Approximate values from a learned model for possibly hypothetical materials (not simulated directly):

a-SbPSe (atomic ratio Sb:P:Se = 22:12:66) / ML-r2SCAN with HSE06's shift (remark: a learned potential made the glass; this method failed a lab check) / predicted Tauc band gap 1.39 eV
amorphous Ti76Hf24 oxide / ML-r2SCAN with HSE06's shift (remark: a learned potential made the glass; this method failed a lab check) / predicted Tauc band gap 4.08 eV
amorphous Zn55Ti31Nb14 oxide / ML-r2SCAN with HSE06's shift (remark: a learned potential made the glass; this method failed a lab check) / predicted Tauc band gap 4.05 eV
a-Si–Ta–O–N (22 at.% Si, 13.5 at.% Ta, 38.1 at.% O and 26.4 at.% N) / ML-r2SCAN with HSE06's shift (remark: a learned potential made the glass; this method failed a lab check) / predicted Tauc band gap 3.61 eV